{"compound": "VFe2Rh3", "space_group": "Cmmm", "system": "(010) surface", "method": "ML-PBEsol", "vacuum work function [eV]": 4.78}